Approximate values: calculated results with some random noise added.

Going by approximate DFT-r2SCAN, the (-/2-) double acceptor level above the valence band for the N_O–Si_Hf pair in m-HfO2 (remark: some electrons of N_O–Si_Hf(-2) may be the host's own) should be about 4.72 eV.
Approximate DFT-HSE06 puts the (+/-) transition level above the valence band for the N_As–Si_Ga pair in cubic AsGa at about 1.05 eV.
For reference, the approximate DFT-HSE06 (4+/2+) transition level above the valence band for S on O's site next to a vacancy of O in beta-Ga2O3 (C2/m) is about 1.56 eV.
Approximate PBE0 | the Al_Ga–Li_Zn pair in GaInO4Zn (P2/m, No. 10, ordered arrangement of the alloy atoms) | (+/0) donor level above the valence band | 0.79 eV
With approximate DFT-HSE06, the (+/0) donor level above the valence band for the Mg_Sc–Mg_Sc pair in cubic O3Sc2 (Ia-3, No. 206) (remark: the host may rearrange around Mg_Sc–Mg_Sc(+1)) is about 1.22 eV.
